Compound & Symmetry & Case & Method & Remark & Result \\
\hline
amorphous As89Al11 oxide & - & - & ML-HSE06 & a learned potential made the glass & estimated gap with tail states 4.5 eV \\
amorphous Al85Ta15 oxynitride with 12% N & - & - & an ML model of a learned potential & - & density 4.1 g/cm³ \\
rhombohedral Cs2K6Li16Bi5Sb3 & R-3 & - & ML-r2SCAN+rVV10, quasi-harmonic to first order & - & mean linear thermal expansion at 300 K by r2SCAN 30 10⁻⁶/K \\
a-SiO2/a-HfO2 interface with C–Rb oxide interlayer (cation ratio 75:25) & - & - & ML-r²SCAN & a learned potential made the glass; this method failed a lab check; the HfO2 is largely crystalline & threshold shift -1.26 V \\
YAu on Ge(001) & - & - & ML-r²SCAN & - & interface energy -0.1 J/m² \\
orthorhombic InVTe4 (011) & Cmcm & from the bulk band edges & ML-r²SCAN & - & ionization potential 5.3 eV \\
Nb(110)/ML PbI2 contact & - & - & ML-r2SCAN+rVV10 with HSE06 band edges & this method failed a lab check & electron barrier 1.1 eV \\
amorphous Ga–Sb–Te (20 at.% Ga, 38 at.% Sb and 42 at.% Te) & - & - & an ML model of a learned potential & - & density 5.7 g/cm³ \\